Neural-network predictions.

* Ge0.75Si0.25/Hg0.0625Cd0.3125Mg0.625S grown on GaAs(001): ML-HSE06 + SOC (remark: this method failed a lab check) valence band offset E_v(Si0.25Ge0.75) − E_v(Hg0.0625Cd0.3125Mg0.625S) 2.24 eV
* Ga0.625Al0.375P/Ga0.5Al0.5P grown on AlAs0.5P0.5(001): ML-HSE06 + SOC (remark: this method failed a lab check) valence band offset E_v(Al0.375Ga0.625P) − E_v(Al0.5Ga0.5P) 0.08 eV
* In0.6875Ga0.3125As0.1875P0.8125/In0.25Al0.375Ga0.375As grown on Al0.625Ga0.375As(001): ML-HSE06 + SOC (remark: this method failed a lab check) valence band offset E_v(In0.6875Ga0.3125As0.1875P0.8125) − E_v(In0.25Al0.375Ga0.375As) -0.15 eV
* In0.5625Al0.4375As/GaAs on InP(001): ML-HSE06 + SOC (remark: this method failed a lab check) valence band offset E_v(In0.5625Al0.4375As) − E_v(GaAs) -0.40 eV
* Ga0.5625In0.4375As/In0.6875Al0.25Ga0.0625As grown on InP(001): ML-HSE06 + SOC (remark: this method failed a lab check) valence band offset E_v(In0.4375Ga0.5625As) − E_v(In0.6875Al0.25Ga0.0625As) 0.10 eV
* In0.6875Al0.3125As0.875P0.125/Ga0.375In0.625P grown on InP(001): ML-HSE06 + SOC (remark: this method failed a lab check) valence band offset E_v(In0.6875Al0.3125As0.875P0.125) − E_v(In0.625Ga0.375P) 0.12 eV
* InSb0.0625As0.9375/Al0.25In0.75P grown on InAs(001): ML-HSE06 + SOC (remark: this method failed a lab check) valence band offset E_v(InAs0.9375Sb0.0625) − E_v(In0.75Al0.25P) 0.36 eV
* In0.625Al0.375As0.875P0.125/In0.125Al0.625Ga0.25As0.625Sb0.375 grown on GaAs(001): ML-HSE06 + SOC (remark: this method failed a lab check) valence band offset E_v(In0.625Al0.375As0.875P0.125) − E_v(In0.125Al0.625Ga0.25As0.625Sb0.375) -0.38 eV
* Al0.125Ga0.875N/In0.0625Al0.9375N on ZnO(10−10): ML-HSE06 + SOC (remark: this method failed a lab check) valence band offset E_v(Al0.125Ga0.875N) − E_v(In0.0625Al0.9375N) 0.44 eV
* In0.4375Ga0.5625As0.8125P0.1875/AlP grown on InP(001): ML-HSE06 + SOC (remark: this method failed a lab check) valence band offset E_v(In0.4375Ga0.5625As0.8125P0.1875) − E_v(AlP) 0.59 eV
* In0.1875Al0.8125As0.875Sb0.125/Hg0.125Zn0.3125Mg0.5625Se on InP(001): ML-HSE06 + SOC (remark: this method failed a lab check) valence band offset E_v(In0.1875Al0.8125As0.875Sb0.125) − E_v(Hg0.125Zn0.3125Mg0.5625Se) 1.06 eV
* InP/AlP0.4375Sb0.5625 on MgSe(110): ML-HSE06 + SOC (remark: this method failed a lab check) valence band offset E_v(InP) − E_v(AlP0.4375Sb0.5625) -0.41 eV
* GaSb0.5As0.5/Ge0.96875Si0.03125 grown on InP(001): ML-HSE06 + SOC (remark: this method failed a lab check) valence band offset E_v(GaAs0.5Sb0.5) − E_v(Si0.03125Ge0.96875) -0.29 eV
* Ga0.1875In0.8125P/GaSb0.25As0.75 grown on GaAs(001): ML-HSE06 + SOC (remark: this method failed a lab check) valence band offset E_v(In0.8125Ga0.1875P) − E_v(GaAs0.75Sb0.25) -0.73 eV
* Si0.71875Ge0.15625Sn0.125/Si0.25Ge0.75 on Ge(110): ML-HSE06 + SOC (remark: this method failed a lab check) valence band offset E_v(Si0.71875Ge0.15625Sn0.125) − E_v(Si0.25Ge0.75) -0.18 eV
* Ga0.6875In0.3125P/Al0.3125In0.6875P grown on GaAs(001): ML-HSE06 + SOC (remark: this method failed a lab check) valence band offset E_v(In0.3125Ga0.6875P) − E_v(In0.6875Al0.3125P) 0.14 eV